Rough figures, taken from calculations and perturbed at random

Task: estimate the approximate HSE result for La on Hf's site next to W on Hf's site in monoclinic HfO2 (P21/c).
Answer: (2+/+) charge transition level above the VBM 0.11 eV